Learned estimates of DFT results for materials that may not exist (not simulated directly):

We ran ML-r²SCANh on ordered Zn0.5Cd0.5GeP2 (I-4, No. 82) (remark: without LO-TO splitting) and found that its highest zone-center phonon is 397 cm-1.

We ran ML-r²SCAN on La3O6B (Pc, No. 7) (remark: without LO-TO splitting) and found that its highest zone-center phonon is 1195 cm-1.

We ran ML-r²SCANh on Cu2ZnGeS4 (I-42m) (remark: without LO-TO splitting) and found that its highest zone-center phonon is 387 cm-1.

We ran ML-r²SCAN+U on In3KS5 (C2/m, No. 12) (remark: without LO-TO splitting) and found that its highest zone-center phonon is 357 cm-1.